Learned estimates of DFT results for known or invented materials (not simulated directly)

With ML-r²SCAN, we obtain for Al$_{0.93}$Sr$_{0.07}$O$_{0.826}$N$_{0.426}$ glass (remark: a learned potential made the glass) an estimated gap with tail states of 2.94 eV. With ML-r²SCAN, we obtain for Y$_2$Rh$_5$Ga$_4$ (Pmn2$_1$) a plasma frequency of 2.96 eV. Calculations on CsKAl$_2$Cl$_8$ (R$\bar{3}$) with ML-r²SCAN+rVV10 yield an electron effective mass of 0.46 electron masses. Calculations on ZnO (0001) with a TiNiGa overlayer with ML-r²SCAN yield an interface energy of -1.59 J/m². With ML-RPBE, we obtain for the LaPdCu$_4$ (211) surface (F$\bar{4}$3m) an adsorption energy of OOH by RPBE of 2.15 eV. Calculations on La$_4$GaBSb$_2$O$_{14}$ (Cm) with ML-r²SCAN, with HSE06's ε∞ yield a static dielectric constant of 18.5. With ML-r²SCAN with HSE06 band edges, we obtain for a substitutional fluorine impurity at the oxygen site in RaSiO$_3$ (C2/c) (in the growth environment that most promotes this defect) (remark: further charges may be stable) a formation energy with Fermi level in mid gap of 0.10 eV. With ML-r²SCAN, we obtain for the Pd$_3$RhTe$_8$ (120) surface (C2/m) a work function of 4.97 eV. Calculations on glassy W$_{48}$Au$_{28}$La$_{18}$P$_6$ with ML-r²SCAN (remark: a learned potential made the glass; the modulus is about 15% above a fully relaxed glass's) yield a Young's modulus of 90 GPa. Calculations on PaAu$_5$ (F$\bar{4}$3m) with ML-r²SCAN (remark: without LO-TO splitting) yield a highest zone-center phonon of 186 cm⁻¹. With ML-HSE06 + SOC, we obtain for the GeSn (Sn content 3.125%)/Ge heterojunction, strained to Si$_{0.5}$Ge$_{0.5}$ (001) (remark: this method failed a lab check) an electron barrier from the first layer into the second of 0.04 eV. With ML-r²SCAN, quasi-harmonic to first order, we obtain for cubic dicalcium silicide a mean linear thermal expansion at 300 K by r2SCAN of 12.8 10⁻⁶/K. With ML-r²SCAN+rVV10, we obtain for 83Bi$_2$O$_3$-17Nb$_2$O$_5$ glass (mol%) (remark: a learned potential made the glass) a Young's modulus of 46.9 GPa. Calculations on Hf2TcGe (Cmcm) with ML-r²SCAN, quasi-harmonic to first order yield a mean linear thermal expansion at 300 K by r2SCAN of 7.5 10⁻⁶/K. With ML-r²SCAN, we obtain for MgMoRh$_6$ (P4/mmm) an estimated band gap of 0.00 eV. With ML-r²SCAN on a learned potential's paths, we obtain for C migration by the vacancy mechanism in HfC (P-6m2) (path: the easiest) a migration barrier of 3.95 eV. With ML-HSE06, we obtain for AgMnAu$_2$ (Pna2$_1$) a formation energy of -0.20 eV per atom. With ML-r²SCAN, we obtain for the CaYNi$_4$Si$_4$ (010) surface (Cmmm) a work function of 2.74 eV. With ML-r²SCAN, we obtain for NaAcLaTlSe$_4$ (P2/m) an electronic permittivity by r2SCAN of 6.04. With ML-r²SCAN+rVV10, we obtain for Ga$_{52}$Te$_{24}$S$_{24}$ glass (remark: a learned potential made the glass) a Young's modulus of 48.0 GPa. With ML-r²SCAN, we obtain for 88.7SiO$_2$-8.2GeO$_2$-3.1B$_2$O$_3$ glass (mol%) (remark: a learned potential made the glass) a static dielectric constant of 3.84. Calculations on K2YSe4 (C2/m) with ML-r²SCAN+rVV10 yield an electron effective mass of 0.53 electron masses. With ML-r²SCAN, we obtain for GaIrO4 (I41md) a bulk modulus of 243 GPa. Calculations on K$_2$Ca$_4$GaSb$_5$ (Pnma) with ML-r²SCAN+rVV10 yield an electron effective mass of 0.62 electron masses. Calculations on the Ta$_2$Si (112) (CuAl2 structure)–Ru (0001) interface with ML-r²SCAN+rVV10 (remark: this method failed a lab check) yield a work of separation of 5.06 J/m². Calculations on P$_{12}$Se$_{81}$Bi$_7$ glass with ML-r²SCAN with HSE06's shift (remark: a learned potential made the glass; this method failed a lab check) yield an estimated Tauc gap of 1.36 eV. With ML-r²SCAN+rVV10, we obtain for Mn$_2$Co$_2$Ni$_{12}$Sn$_3$Se$_{21}$ (P$\bar{3}$m1) a plasma frequency of 1.89 eV. Calculations on the GaAsP (P content 87.5%)/Al$_{0.5}$Ga$_{0.5}$As$_{0.6875}$Sb$_{0.3125}$ heterojunction, strained to InP (001) with ML-HSE06 + SOC (remark: this method failed a lab check) yield a hole barrier from the first layer into the second of -0.10 eV. Calculations on Ag2HfCl6 (P-31m) with ML-r²SCAN+rVV10 yield a hole mass of 2.25 m_e. With ML-r²SCAN, we obtain for NaCuMnO$_4$ (Imma) a bulk modulus of 128 GPa. With ML-HSE06, we obtain for Ag$_2$BiAlSe$_4$ (C2/c) an electronic permittivity of 9.0. Calculations on the ZnCdTe$_2$ (001) surface (P$\bar{4}$c2) with ML-RPBE yield an adsorption energy of S by RPBE of 0.82 eV.